Surrogate-model predictions for possibly hypothetical materials (not calculations)

formula; symmetry; theory; interband imaginary permittivity ε″ at 1.25 eV
Rh3PtIn2; P4/mmm; ML-r²SCAN; 35.0
Sr2Pd4AuGa3; P-4m2; ML-r²SCAN; 22.5
Al4MnPd; P4/mmm; ML-r²SCAN; 22.4
Y3TlS2; P-3m1; ML-r²SCAN; 21.0
Zn2Bi3Te; C2; ML-r²SCAN; 21.7
In2Ca4Cu3; C2/m; ML-r²SCAN; 27.5
Cs2KZnF6; Fm-3m; ML-r²SCAN; 0.394
Ta2Ti12Zn9Cu4Ni3; Amm2; ML-r²SCAN; 37.8
CeAu2Eu2; I4/mmm; ML-r²SCAN; 25.1
Ca8Te; R3; ML-r²SCAN; 15.2
PdAu4Al; Amm2; ML-r²SCAN; 20.3
Y2Ni2Ga; C2/c; ML-r²SCAN; 30.3
MgPtIn4; Cmcm; ML-r²SCAN; 44.9
Rb2LaCo4IrAu3; Pc; ML-r²SCAN; 19.3
BaMg3Nb2Bi12; C2/m; ML-r²SCAN; 32.5
Ru2MnSn; I4/mmm; ML-r²SCAN; 25.7
CeNiSn; P-62m; ML-r²SCAN; 32.6
MgZr2Te4; P2/m; ML-r²SCAN; 4.96
TiVRhAl; F-43m; ML-r²SCAN; 11.0
Sc4Ru2Os; R-3m; ML-r²SCAN; 31.2
PrThCo4; Pmmm; ML-r²SCAN; 34.5
MgZnIn; P-6m2; ML-r²SCAN; 32.0
Y6Mg10Sc9Ti5; R-3m; ML-r²SCAN; 30.4
NbMo2As3PS2; P1; ML-r²SCAN; 8.0
FeCoAs2; Pmn21; ML-r²SCAN; 26.0
La6Pd5Au; C2/m; ML-r²SCAN; 19.1
Sn8PdCu2; C2/m; ML-r²SCAN; 51.3
ScZrY2Zn2; P-3m1; ML-r²SCAN; 26.3
CeFe2Ru2; I4/mmm; ML-r²SCAN; 40.9
Ti2Ni2Sb; P4/mbm; ML-r²SCAN; 40.0
Sr2IrGa7; P-4m2; ML-r²SCAN; 21.6
Al4InSn4Au14; C2/m; ML-r²SCAN; 40.9